crystal; space group; case; method; remark; result
amorphous In72Ni11Ga9Sn8 oxide; -; -; ML-r2SCAN with HSE06's shift; "a learned potential made the glass; this method failed a lab check"; estimated Tauc gap energy E_T 2.11 eV
CoTa2F12; P-1; -; ML-r2SCAN+rVV10 and HSE06; -; high-frequency dielectric constant 2.30
β-W; -; isolated Y solute atom; ML-DFT (r2SCAN); -; enthalpy of solution from the pure element 2.91 eV
Cr5CoNi3O19; P2_1; -; ML-r2SCAN+U; -; m_e* 14.3 m₀